Learned estimates of DFT results for possibly hypothetical materials (not calculations):

ML-r²SCAN+rVV10 with HSE06 band edges run on Os(10-10)/BiOBr monolayer contact (remark: this method failed a lab check) finished: electron barrier height = -0.40 eV
ML-r²SCAN+rVV10 with HSE06 band edges run on AuIn2(111)/MoSe2 monolayer contact (remark: this method failed a lab check) finished: electron barrier height = 0.61 eV
ML-r²SCAN+rVV10 with HSE06 band edges run on Ni(100)/BiOBr monolayer contact (remark: this method failed a lab check) finished: electron barrier height = -0.50 eV
ML-r²SCAN+rVV10 with HSE06 band edges run on monolayer HfS2 on Bi(0001) (remark: this method failed a lab check) finished: electron barrier height = 0.23 eV
ML-r²SCAN+rVV10 with HSE06 band edges run on Nb2CS2/h-BN monolayer contact (remark: this method failed a lab check) finished: electron barrier height = 3.98 eV
ML-r²SCAN+rVV10 with HSE06 band edges run on monolayer GaSe on W(110) (remark: this method failed a lab check) finished: electron barrier height = 1.14 eV
ML-r²SCAN+rVV10 with HSE06 band edges run on monolayer GeSe on ZrTe2 (remark: this method failed a lab check) finished: electron barrier height = 1.64 eV
ML-r²SCAN+rVV10 with HSE06 band edges run on TiS2/HfSe2 monolayer contact (remark: this method failed a lab check) finished: electron barrier height = 1.03 eV